Surrogate-model predictions

| compound | functional | remark | work of separation [J/m²] |
|---|---|---|---|
| I4_1/a CaMoO4(101) with a Fm-3m Cu(110) overlayer | ML-r2SCAN+rVV10 | this method failed a lab check: work of separation | 0.9 |
| Fm-3m DyH2(111) with a Pm-3m HfRu(100) overlayer | ML-r2SCAN+rVV10 | - | 3 |
| I4/mmm TiH2(112) on F-43m TmNiSb(110) | ML-r2SCAN+rVV10 | this method failed a lab check: work of separation | 2.2 |
| F-43m ZnS(110) on Pmc21 AlInN2(100) [wurtzite (11-20)] | ML-r2SCAN+rVV10 | - | 0.7 |
| Y(0001) on OsO2(101) (rutile structure) | ML-r2SCAN+rVV10 | this method has passed no lab check, and failed one on pairs that react | 4.7 |
| I4/m Zr5Te4(110) with a P4/mmm PdHg(111) overlayer | ML-r2SCAN+rVV10 | - | 1.7 |
| P4/mbm Nb3Si2(110) on Fm-3m YB12(111) | ML-r2SCAN+rVV10 | - | 5.1 |
| Fd-3m Ge(100) with a Fm-3m AgBr(110) overlayer | ML-r2SCAN+rVV10 | - | 1.2 |
| Fm-3m Rb2TeCl6(110) with a P4_2/mmc PtS(101) overlayer | ML-r2SCAN+rVV10 | - | 0.3 |
| Pm-3m Ba3SnO(100) with a P6_3/mmc PtSn(10-10) overlayer | ML-r2SCAN+rVV10 | - | 1.8 |
| Cmme Pb2OClF(010) with a Pbca ZnAs(010) overlayer | ML-r2SCAN+rVV10 | - | 0.3 |
| Pnma SrTa2O6(100) with an Amm2 KNbO3(010) overlayer | ML-r2SCAN+rVV10 | - | 2.3 |
| I4/mmm Sr4As2O(001) with a P-3m1 PdTe2(0001) overlayer | ML-r2SCAN+rVV10 | this method failed a lab check: work of separation | 0.8 |
| Nb2O5(110)–CuPd(110) interface | ML-r2SCAN+rVV10 | this method failed a lab check: a work of adhesion's change between two substrates | 1.1 |
| P-3m1 SrMg2N2(10-11) with a C2/c LaNbO4(110) overlayer | ML-r2SCAN+rVV10 | - | 1.1 |
| YB-terminated YB2(11−21)–Os(0001) interface | ML-r2SCAN+rVV10 | this method has passed no lab check, and failed one on pairs that react | 4.7 |
| Fm-3m LaMg3(100) with a P6_3/mmc Zr(10-10) overlayer | ML-r2SCAN+rVV10 | - | 2.3 |
| Fm-3m Ca(111) on Fm-3m Pt(100) | ML-r2SCAN+rVV10 | - | 4.1 |
| P6_3/mmc Sr(0001) with a C2/m TaTe2(20-1) overlayer | ML-r2SCAN+rVV10 | - | 1.6 |
| Fd-3m LiZn(100) on I4/mcm Ba3TiS5(001) | ML-r2SCAN+rVV10 | this method failed a lab check: work of separation | 0.9 |
| Pbcn FeAl3Si2(100) with an Im-3m Cs(100) overlayer | ML-r2SCAN+rVV10 | - | 0.9 |
| Fm-3m RbF(100) with a Pnma Ca2Ge(001) overlayer | ML-r2SCAN+rVV10 | - | 0.6 |
| Fd-3m Si(100) with a Fm-3m Pt(110) overlayer | ML-r2SCAN+rVV10 | this method failed a lab check: work of separation | 4.7 |
| Im-3m Li(110) with an I4/mmm TiGa3(112) overlayer | ML-r2SCAN+rVV10 | - | 1.8 |